Approximate values from a learned model for known or invented materials.

The (001) surface plane of AsBPbS4 in P21 was studied in ML-r2SCAN+rVV10, where its surface energy equals 0.22 J m-2.

The (100) surface plane of Al4Co2Li6SrZn3 in P21/m was studied in ML-DFT (r2SCAN), where its surface energy equals 0.74 J m-2.

Within ML-DFT (r2SCAN), the (021) surface plane of Ag16In15S16ScSe16 in C2 is found to have a surface energy of 0.40 J m-2.

The (111) surface plane of AlBMgS4 in Pnma was studied in ML-DFT (r2SCAN), where its surface energy equals 0.55 J m-2.